Rough figures, taken from calculations and perturbed at random

α-Al2O3 [R-3c], nearest-neighbor pair of Ti at an Al site and a Mg atom occupying an Al site by approximate HSE06 → pair binding energy at total charge 0 0.87 eV
monoclinic HfO2, Mg_Hf substitution paired with W substituting for Hf by approximate HSE06 → binding energy (positive if they attract) (between neutral defects) 5.05 eV
wurtzite GaN [P63mc], single Sc atom replacing Ga and Sc at a site normally held by Ga side by side by approximate HSE06 → binding energy (Fermi level at the valence band's top) 0.18 eV
HfZrO4 [Pc], substitutional W on the Hf sublattice next to interstitial H, an ordered alloy by approximate HSE06 (remark: some electrons of W_Hf–H_i(-5) may be the host's own; W_Hf–H_i(-5) may not be converged; the host may rearrange around W_Hf–H_i(-5); some electrons of W_Hf(-4) may be the host's own) → pair binding energy (W_Hf(-4) + H_i(-1) → W_Hf–H_i(-5)) 0.08 eV